These calculated values have been blurred a little, so none is exact

Compound, Symmetry, Case, Functional, Remark, Result
HfSiO4, I41/amd, Al on Si's site next to Ti on Hf's site, approximate HSE06, -, (-2/-3) level measured from the valence band maximum 7.07 eV
α-quartz SiO2, -, nearest-neighbor pair of N substituting for O and C in place of one O atom, approximate HSE06, C_O–N_O(+3) may not be converged; the host may rearrange around C_O–N_O(+3), +3/+1 charge-state transition energy above the VBM 1.25 eV
monoclinic HfO2, -, Sr_Hf-H_i complex, approximate HSE06, the host may rearrange around Sr_Hf–H_i(+1), +1/-1 thermodynamic level (from VBM) 1.14 eV
silicon, -, Bi_Si substitutional defect next to P substituting for Si, approximate HSE06, -, +1/0 ionization level above the VBM 0.52 eV